{"compound": "Pd2RhTe", "space_group": "P4/mmm", "method": "ML-DFT (r2SCAN)", "minimum reflectance of the dip [%]": 56.0}
{"compound": "intermetallic La2Ni4CuGa3", "space_group": "P-4m2", "method": "ML-DFT (r2SCAN)", "minimum reflectance of the dip [%]": 51.2}
{"compound": "yttrium gold silicide YAu2Si2", "space_group": "I4/mmm", "method": "ML-DFT (r2SCAN)", "minimum reflectance of the dip [%]": 47.2}
{"compound": "intermetallic La2Mn3Ga", "space_group": "Fmmm", "method": "ML-DFT (r2SCAN)", "minimum reflectance of the dip [%]": 50.7}
{"compound": "Sr3LaAl2Sn6Ir8", "space_group": "C2/m", "method": "ML-DFT (r2SCAN)", "minimum reflectance of the dip [%]": 42.5}
{"compound": "intermetallic Ba2PdMo3", "space_group": "P-62m", "method": "ML-DFT (r2SCAN)", "minimum reflectance of the dip [%]": 46.1}
{"compound": "intermetallic Ce3Tl4Cd4In", "space_group": "Pmma", "method": "ML-DFT (r2SCAN)", "minimum reflectance of the dip [%]": 54.1}
{"compound": "Fe6Ge5", "space_group": "C2/m", "method": "ML-DFT (r2SCAN)", "minimum reflectance of the dip [%]": 46.6}
{"compound": "intermetallic Mg8GaIr2", "space_group": "C2/m", "method": "ML-DFT (r2SCAN)", "minimum reflectance of the dip [%]": 59.4}
{"compound": "intermetallic La2MgPd2", "space_group": "P4/mbm", "method": "ML-DFT (r2SCAN)", "minimum reflectance of the dip [%]": 41.6}
{"compound": "Ta3Ni4Ag4Bi4Pt", "space_group": "P4mm", "method": "ML-DFT (r2SCAN)", "minimum reflectance of the dip [%]": 50.8}
{"compound": "strontium copper germanide Sr3Cu2Ge2", "space_group": "C2/m", "method": "ML-DFT (r2SCAN)", "minimum reflectance of the dip [%]": 38.7}